According to ML-r2SCAN meta-GGA, InTa2Ti2 (space group I4/mmm) has an imaginary dielectric function ε2 (interband only) at 3 eV of 15.8.